ZnGaGeSb3 (Imm2)
functional: ML-r²SCAN+rVV10
vibrational contribution to the free energy at 298 K: -39 meV atom⁻¹